Properties predicted by machine learning for real and hypothetical materials (not first-principles results).

We ran ML-RPBE on the (103) surface of Ac2Ge3 (space group I-42d) and found that its adsorption energy of C by RPBE is 2.85 eV.
We ran ML-r²SCAN on a (1 0 0)-oriented NiRh2Se4 surface (space group No. 227) and found that its adsorption energy of H by r2SCAN is -0.19 eV.
We ran ML-RPBE on a (1 1 0)-oriented Ba3Si surface (space group No. 62) and found that its adsorption energy of H by RPBE is -0.55 eV.
We ran an ML model of the study of adsorption in HSE06+D4 (starting from r2SCAN's structures) on the (110) surface of NiS (space group I41/amd) and found that its adsorption energy of CO by HSE06+D4 is -1.02 eV.
When a (1 0 0)-oriented La9Te5AsP4 surface (space group No. 1) is calculated with ML-r²SCAN, the adsorption energy of H by r2SCAN is -0.06 eV.
When a (0 1 0)-oriented UCuSn surface (space group No. 14) is calculated with ML-BEEF-vdW, on RPBE's structures, the adsorption energy of H by BEEF-vdW is -0.41 eV.
We ran an ML model of the study of adsorption in HSE06 (starting from r2SCAN's structures) on the (1 1 2) facet of Tm2Ge2O7 (thulium digermanate) (space group No. 92) and found that its adsorption energy of H2O by HSE06 is -1.50 eV.
When the (001) surface of Zr2PdCu3In2 (space group P-4m2) is calculated with ML-r²SCAN, the adsorption energy of CO by r2SCAN is -1.99 eV.
We ran an ML model of the study of adsorption in HSE06+D4 (starting from r2SCAN's structures) on a (1 0 2)-oriented Mo3GaSi5 surface (space group No. 107) and found that its adsorption energy of H by HSE06+D4 is -0.57 eV.
We ran ML-RPBE on a (1 1 0)-oriented Cr27Te50 surface (space group No. 1) and found that its adsorption energy of S by RPBE is -0.21 eV.
When a (11-20)-oriented RbZnCo2Se10 surface (space group No. 156) is calculated with ML-r²SCAN, the adsorption energy of H2O by r2SCAN is -0.56 eV.
When a (1 1 2)-oriented Ti2TaIn surface (space group No. 131) is calculated with an ML model of the study of adsorption in HSE06 (starting from r2SCAN's structures), the adsorption energy of S by HSE06 is -3.67 eV.
When a (3-1-24)-oriented Y13FeGe7Se7 surface (space group No. 146) is calculated with ML-RPBE, the adsorption energy of CO by RPBE is -1.22 eV.
We ran ML-RPBE on the (001) surface of Sm2BaO (space group P4/nmm) and found that its adsorption energy of O by RPBE is -2.21 eV.
When the (1 0 2) facet of MoSi2 (moly disilicide) (space group No. 62) is calculated with an ML model of the study of adsorption in HSE06 (starting from r2SCAN's structures), the adsorption energy of CO by HSE06 is -1.58 eV.
When a (0 3 1)-oriented Pd3AsP3Se2 surface (space group No. 60) is calculated with ML-r²SCAN, the adsorption energy of HCOO by r2SCAN is -1.38 eV.
When a (1 0 0)-oriented Hf2TcRh surface (space group No. 225) is calculated with an ML model of the study of adsorption in HSE06+D4 (starting from r2SCAN's structures), the adsorption energy of CO by HSE06+D4 is -2.85 eV.
When the (100) surface of Rh2ZrS5 (space group Cmcm) is calculated with ML-r²SCAN, the adsorption energy of OOH by r2SCAN is 3.98 eV.
We ran an ML model of the study of adsorption in HSE06+D4 (starting from r2SCAN's structures) on the (101) surface of Pd6CaSc3 (space group P21/m) and found that its adsorption energy of Cl by HSE06+D4 is -2.52 eV.
We ran ML-r²SCAN on a (1 1 1)-oriented Pt2ZnCd surface (space group No. 139) and found that its adsorption energy of H by r2SCAN is -0.55 eV.
We ran ML-r²SCAN on the (120) surface of SrMgP2O7 (space group P21/c) and found that its adsorption energy of H by r2SCAN is 1.48 eV.
When a (1 2 1)-oriented La3Cu4Si4 surface (space group No. 71) is calculated with ML-r²SCAN, the adsorption energy of CH3 by r2SCAN is 0.19 eV.
We ran an ML model of the study of adsorption in HSE06+D4 (starting from r2SCAN's structures) on a (1 1 0)-oriented Cr5As4 surface (space group No. 87) and found that its adsorption energy of H by HSE06+D4 is 0.10 eV.
When the (110) surface of Ca2Hf21Ge2BiP12 (space group P4/mbm) is calculated with ML-RPBE, the adsorption energy of C by RPBE is 1.28 eV.
We ran ML-RPBE on a (1 1 1)-oriented PtRu2P2 surface (space group No. 70) and found that its adsorption energy of O by RPBE is 0.63 eV.
We ran ML-RPBE on a (11-21)-oriented SrCu2Ga3 surface (space group No. 191) and found that its adsorption energy of O by RPBE is -0.68 eV.
When the (010) surface of SbPO4 (space group P2/c) is calculated with ML-RPBE, the adsorption energy of O by RPBE is 2.87 eV.
We ran ML-RPBE on the (0001) surface of CsTh2As2P (space group P-3m1) and found that its adsorption energy of O by RPBE is 0.21 eV.
We ran an ML model of the study of adsorption in HSE06+D4 (starting from r2SCAN's structures) on a (0 0 1)-oriented BaNi4Mo6O24 surface (space group No. 38) and found that its adsorption energy of OH by HSE06+D4 is 1.61 eV.
We ran ML-RPBE on the (104) surface of Fe4Al3Si (space group P4/mmm) and found that its adsorption energy of H by RPBE is -0.39 eV.
We ran ML-RPBE on a (10-11)-oriented Ga2B surface (space group No. 164) and found that its adsorption energy of O by RPBE is -0.43 eV.
We ran an ML model of the study of adsorption in HSE06 (starting from r2SCAN's structures) on the (010) surface of Zn2SrSn (space group Pmn21) and found that its adsorption energy of H by HSE06 is -0.21 eV.